crystal	space group	system	method	remark	result
Mn9Zn3O16	No. 115	-	ML-r2SCAN	without LO-TO splitting	highest optical phonon frequency at Γ 654 cm⁻¹
Ca3SbCd4O12	No. 131	V_O×, O-rich	ML-r2SCAN	-	defect formation energy -0.39 eV
MgZnS2	P-4m2	Dy on Mg's site	ML-HSE06	further charges may be stable; 4f levels left out	(1+/0) thermodynamic transition level above the valence band edge 3.65 eV
Ir4YSi2	No. 83	-	ML-r2SCAN	-	predicted E_gap 0.00 eV
CuInO3	No. 14	-	ML-r2SCAN	-	formation energy from the elements -1.17 eV atom⁻¹
LiCuAl4	I4/mcm	(110) surface	ML-r2SCAN	-	surface energy per unit area 0.96 J/m²
Ru2ScB3	No. 63	-	ML-r2SCAN	-	intraband plasma frequency 2.89 eV
zinc metatitanate (ZnTiO3)	No. 161	Fe_Zn, defect formation energy minimized over growth conditions	ML-r2SCAN with HSE06 band edges	further charges may be stable	formation energy (EF = Eg/2) -0.42 eV
CaTlIO6	No. 163	-	ML-r2SCAN	-	electronic dielectric permittivity εel (r2SCAN meta-GGA) 3.87
SrHg3F8	Pm-3m	-	ML-r2SCAN	-	hole effective mass mp* 4.5 m_e
PdCu3(100) (Pm-3m)/NdBO3(101) (Pnma)	-	-	ML-r2SCAN+rVV10	this method failed a lab check	work of separation (WoS) 1.01 J/m²
AuAgF6	No. 149	(11-22) surface	ML-r2SCAN	-	valence band maximum below the vacuum level 8.07 eV
CsTi9In2As5	P-1	-	ML-r2SCAN+rVV10	-	predicted E_gap 0.00 eV
Al2In3Ba3	No. 63	-	ML-r2SCAN	-	predicted E_gap 0.00 eV
NaBr(100) (Fm-3m)/ScBO3(10-14) (R-3c)	-	-	ML-r2SCAN+rVV10	this method failed a lab check	work of separation (WoS) 0.48 J/m²
amorphous SiO2/HfO2 with a mixed-oxide dipole layer (75% Ca, 25% Ta)	-	-	ML-r2SCAN	a learned potential made the glass; this method failed a lab check; the HfO2 is largely crystalline	ΔVth -0.703 V
MoC(11-20) (P-6m2)/RbLuO2(0001) (R-3m) interface	-	-	ML-r2SCAN+rVV10 with HSE06 band edges	this method failed a lab check	electron injection barrier 4.34 eV
CuBe2GaTe4	I-4	interstitial Br	an ML model of the study of a defect (r2SCAN+rVV10, against HSE06's band edges)	further charges may be stable	E_f(defect) at EF = (EV + EC)/2 for the most favorable chemical potentials 3.49 eV
WTh3N6	No. 36	-	ML-r2SCAN	-	electron band mass 1.80 m_e
Co(0001) bonded to Ta2O5(110) (B-type pentoxide type)	-	-	ML-r2SCAN+rVV10 with HSE06 band edges	-	electron injection barrier 1.75 eV
K2PaI2F4	R-3m	-	ML-r2SCAN+rVV10	-	electron band mass 18.1 m_e
CdK2I2F2	No. 139	-	ML-r2SCAN+rVV10	-	electron band mass 0.42 m_e
Ca3Pd2	P4/mmm	-	ML-r2SCAN	-	compression modulus 42.2 GPa
SrTiRu3O10	Cmcm	(010) surface	ML-RPBE	-	E_ads(H) from RPBE -1.16 eV